ML-HSE06 with spin–orbit coupling gives the In0.9375Ga0.0625As0.9375Sb0.0625/GaAs heterojunction, (001) orientation, at the in-plane lattice constant of InP (remark: this method failed a lab check) an electron barrier from the first layer into the second of 0.39 eV.
ML-HSE06 with spin–orbit coupling predicts that GaAs0.75P0.25/AlAs0.5P0.5 on GaAs(001) (remark: this method failed a lab check) has an electron barrier from the first layer into the second of -0.28 eV.
ML-HSE06 with spin–orbit coupling gives the InGaP (In fraction 0.8125)/InAsP (P fraction 0.75) heterojunction, (001) orientation, at the in-plane lattice constant of In0.82Al0.18As (remark: this method failed a lab check) an electron barrier from the first layer into the second of -0.13 eV.
ML-HSE06 with spin–orbit coupling predicts that Al0.5Ga0.5N/In0.0625Al0.5625Ga0.375N on ZnO(10−10) (remark: this method failed a lab check) has an electron barrier from the first layer into the second of -0.10 eV.
ML-HSE06 with spin–orbit coupling gives the GaAsSb (Sb fraction 0.6875)/Zn0.6875Cd0.3125Se0.5625Te0.4375 heterojunction, (001) orientation, at the in-plane lattice constant of InAs (remark: this method failed a lab check) an electron barrier from the first layer into the second of 0.22 eV.
ML-HSE06 with spin–orbit coupling predicts that the InAlSb (In fraction 0.4375)/AlGaSb (Al fraction 0.0625) heterojunction, (001) orientation, at the in-plane lattice constant of InAs0.625P0.375 (remark: this method failed a lab check) has an electron barrier from the first layer into the second of -0.16 eV.
ML-HSE06 with spin–orbit coupling predicts that the GaAsSb (Sb fraction 0.25)/InP heterojunction, (001) orientation, at the in-plane lattice constant of GaAs (remark: this method failed a lab check) has an electron barrier from the first layer into the second of -0.17 eV.
ML-HSE06 with spin–orbit coupling gives the InGaAs (In fraction 0.5)/Hg0.0625Mg0.9375S0.6875Te0.3125 heterojunction, (001) orientation, at the in-plane lattice constant of GaAs (remark: this method failed a lab check) an electron barrier from the first layer into the second of 0.69 eV.
ML-HSE06 with spin–orbit coupling predicts that the In0.3125Al0.5625Ga0.125Sb/InAlSb (In fraction 0.8125) heterojunction, (001) orientation, at the in-plane lattice constant of CdTe (remark: this method failed a lab check) has an electron barrier from the first layer into the second of -0.36 eV.
ML-HSE06 with spin–orbit coupling predicts that the Al0.125Ga0.875As0.5Sb0.5/InAlAs (In fraction 0.9375) heterojunction, (001) orientation, at the in-plane lattice constant of InP (remark: this method failed a lab check) has an electron barrier from the first layer into the second of -0.66 eV.
ML-HSE06 with spin–orbit coupling gives In0.6875Al0.3125As0.5625Sb0.4375/In0.6875Ga0.3125As0.4375Sb0.5625 on GaSb(001) (remark: this method failed a lab check) an electron barrier from the first layer into the second of -0.26 eV.
ML-HSE06 with spin–orbit coupling gives the CdMgTe (Cd fraction 0.875)/MgSeTe (Te fraction 0.875) heterojunction, (001) orientation, at the in-plane lattice constant of InAs (remark: this method failed a lab check) an electron barrier from the first layer into the second of 0.75 eV.
ML-HSE06 with spin–orbit coupling predicts that AlP0.8125Sb0.1875/Hg0.625Zn0.375S on GaAs(001) (remark: this method failed a lab check) has an electron barrier from the first layer into the second of -0.89 eV.
ML-HSE06 with spin–orbit coupling predicts that the GaAs/In0.25Al0.0625Ga0.6875P heterojunction, (001) orientation, at the in-plane lattice constant of Al0.3125Ga0.6875As (remark: this method failed a lab check) has an electron barrier from the first layer into the second of 0.24 eV.
ML-HSE06 with spin–orbit coupling gives the In0.3125Al0.4375Ga0.25P/In0.625Al0.125Ga0.25As0.5P0.5 heterojunction, (001) orientation, at the in-plane lattice constant of GaAs (remark: this method failed a lab check) an electron barrier from the first layer into the second of -0.21 eV.
ML-HSE06 with spin–orbit coupling gives In0.3125Al0.6875As0.375Sb0.625/GaSb on GaSb(110) (remark: this method failed a lab check) an electron barrier from the first layer into the second of -0.21 eV.
ML-HSE06 with spin–orbit coupling gives Al0.0625Ga0.9375As0.6875P0.3125/In0.1875Al0.375Ga0.4375As0.75Sb0.25 on In0.625Al0.375As(001) (remark: this method failed a lab check) an electron barrier from the first layer into the second of 0.20 eV.
ML-HSE06 with spin–orbit coupling predicts that Al0.75Ga0.25As/In0.4375Al0.5625As on InP(001) (remark: this method failed a lab check) has an electron barrier from the first layer into the second of -0.10 eV.
ML-HSE06 with spin–orbit coupling predicts that the Ge/GeSn (Sn fraction 0.03125) heterojunction, (110) orientation, at the in-plane lattice constant of GaAs (remark: this method failed a lab check) has an electron barrier from the first layer into the second of -0.05 eV.
ML-HSE06 with spin–orbit coupling gives the CdMgS (Cd fraction 0.0625)/Zn0.8125Cd0.1875S0.875Se0.125 heterojunction, (110) orientation, at the in-plane lattice constant of Ge (remark: this method failed a lab check) an electron barrier from the first layer into the second of -0.69 eV.
ML-HSE06 with spin–orbit coupling predicts that the Zn0.625Mg0.375S0.9375Te0.0625/InGaAs (In fraction 0.875) heterojunction, (110) orientation, at the in-plane lattice constant of InP (remark: this method failed a lab check) has an electron barrier from the first layer into the second of -0.67 eV.
ML-HSE06 with spin–orbit coupling gives the In0.5625Al0.1875Ga0.25As/In0.3125Al0.6875As0.8125Sb0.1875 heterojunction, (001) orientation, at the in-plane lattice constant of InP (remark: this method failed a lab check) an electron barrier from the first layer into the second of 0.64 eV.
ML-HSE06 with spin–orbit coupling predicts that In0.1875Ga0.8125As/In0.3125Al0.5625Ga0.125P on Al0.6875Ga0.3125As(110) (remark: this method failed a lab check) has an electron barrier from the first layer into the second of 0.28 eV.
ML-HSE06 with spin–orbit coupling predicts that the InGaAs (In fraction 0.125)/In0.1875Ga0.8125As0.25P0.75 heterojunction, (001) orientation, at the in-plane lattice constant of In0.25Al0.75As (remark: this method failed a lab check) has an electron barrier from the first layer into the second of 0.38 eV.